# Approximate values from a learned model for known or invented materials (not calculations)

At the ML-DFT (r2SCAN) level, a neutral Ba vacancy in Ba2Pa2O7 (Fd-3m) (Ba-rich) shows a ΔEf of 8.2 eV.

According to ML-hybrid DFT (HSE06), LaTa(AsO4)2(SO4) (Cc) has an estimated band gap of 5.2 eV.

According to ML-DFT (r2SCAN), Mg2ScSbN4 (Pmn21) (temperature: 300) has an isotopically pure average lattice thermal conductivity at room temperature (r2SCAN, BTE) of 46 W/m-K.

At the ML-r2SCAN+rVV10 level, amorphous Ge13Se72Ta15 (remark: a learned potential made the glass) shows a dens. of 5.1 g/cm^3.

According to ML-HSE06 with spin–orbit coupling, the ZnTe/GaAs heterojunction (substrate: Ge(110)) (remark: this method failed a lab check) has a conduction band offset Ec(second layer) − Ec(first layer) of -0.5 eV.

According to ML-r2SCAN+rVV10, melt-quenched amorphous Si-Y-O-N (cation ratio Si:Y = 91:9, N/(N+O) = 0.78) (remark: a learned potential made the glass) has an elastic modulus (E) of 203 GPa.

According to ML-DFT (r2SCAN), the GeNb2O7 (011) surface (P1) has an ionization potential of 7.9 eV.

According to ML-r2SCAN with hybrid band edges, the interface between a-Ga0.7Nb0.3Te1.8 and MoS2 monolayer (remark: a learned potential made the glass; this method failed a lab check) has a conduction band offset (insulator minus the semiconductor) of 1.2 eV.

At the ML-r2SCAN+rVV10 level, melt-quenched amorphous SiLiBiOx (Si:Li:Bi = 54:30:16) (remark: a learned potential made the glass) shows a ΔEf of -2.6 eV per atom.

At the ML-DFT (r2SCAN) level, RuVSe4 (P-4m2) shows a formation energy from the elements of -0.6 eV per atom.

According to ML-hybrid DFT (HSE06), LiVO(AsO4) (Pnma) has an electronic dielectric constant of 3.5.

According to ML-DFT (r2SCAN), Cs2LiAsO3 (P21/m) has a formation energy from the elements of -1.8 eV per atom.

At the ML-DFT (r2SCAN) level, the (10-1) surface of Sc5SiTe5 (C2/m) shows a surface formation energy of 0.5 J m⁻².

At the ML-r2SCAN with hybrid band edges level, the interface between a-La0.7Sc0.3O1.5 and 4H-SiC (remark: a learned potential made the glass; this method failed a lab check) shows a conduction band offset (insulator minus the semiconductor) of 0.2 eV.

According to ML-hybrid DFT (HSE06), CsCdInTeO6 (P21) has an estimated band gap of 3.1 eV.

According to ML-r2SCAN+rVV10, RbKSiTeS2 (C2/m) has an estimated band gap of 2.3 eV.

At the ML-r2SCAN+rVV10 level, the CdH24C18N10O6 (30-1) surface (C2) shows an ionization potential of 6.1 eV.

At the ML-DFT (r2SCAN) level, K3Ru(CN)6 (P21/c) shows a static dielectric constant κ of 5.0.

At the ML-r2SCAN+D3 level, melt-quenched amorphous As–Sb–Se (16 at.% As, 37 at.% Sb and 47 at.% Se) (remark: a learned potential made the glass) shows an estimated gap without tail states of 1.3 eV.

According to ML-r2SCAN with HSE06's shift, melt-quenched amorphous Si-Al-Zr-Y-O-N (cation ratio Si:Al:Zr:Y = 65:15:12:8, N/(N+O) = 0.38) (remark: a learned potential made the glass; this method failed a lab check) has an estimated Eg (Tauc) of 4.1 eV.

At the ML-DFT (r2SCAN) level, melt-quenched amorphous Nb–Ga–Sb–Se (52 at.% Nb, 24 at.% Ga, 16 at.% Sb and 8 at.% Se) (remark: a learned potential made the glass) shows a zero-frequency dielectric constant of 19.

At the ML-r2SCAN+rVV10 level, Ba4Th2ZnCu4Te11 (C2/m) (remark: without LO-TO splitting) shows a maximum zone-center phonon frequency (no LO-TO splitting) of 183 cm⁻¹.

According to ML-r2SCAN+rVV10, a bilayer of GaSe3 (remark: this method failed a lab check) has an energy per unit area required to separate the layers of 0.29 J m⁻².

According to ML-DFT (r2SCAN), Cs4ZrO4 (P21/c) (remark: without LO-TO splitting) has a maximum zone-center phonon frequency (no LO-TO splitting) of 684 cm⁻¹.

At the ML-DFT (r2SCAN) level, Cu2ZrSeS2 (C2/m) (remark: without LO-TO splitting) shows a maximum zone-center phonon frequency (no LO-TO splitting) of 353 cm⁻¹.

According to ML-DFT (r2SCAN), the V4InGaC2 (0001) surface (P-6m2) has a work function Φ of 4.4 eV.

According to ML-r2SCAN, quasi-harmonic to first order, H22PdC19N8O3 (Pm) has a mean linear thermal expansion coefficient at room temperature from r2SCAN of 21 ×10⁻⁶ K⁻¹.

According to ML-r2SCAN+rVV10, melt-quenched amorphous SiZrScOx (Si:Zr:Sc = 47:47:6) (remark: a learned potential made the glass) has a dens. of 3.8 g/cm^3.

According to an ML model of a dielectric-dependent hybrid with spin–orbit coupling, the β-Ga1.5Al0.5O3/β-Al1.25In0.5Ga0.25O3 heterojunction (substrate: β-Al0.5In0.25Ga1.25O3(001)) (remark: this method failed a lab check) has a valence band offset Ev(first layer) − Ev(second layer) of 0.2 eV.

At the ML-r2SCAN+rVV10 level, amorphous Al61La20Sr19 oxide (remark: a learned potential made the glass) shows a ΔEf of -3.4 eV per atom.

At the ML-r2SCAN+rVV10 level, amorphous Ti67Ta22Te11 oxide (remark: a learned potential made the glass) shows an elastic modulus (E) of 101 GPa.

At the ML-hybrid DFT (HSE06) level, CsPH4C2O6 (P3) shows an electronic dielectric constant of 2.3.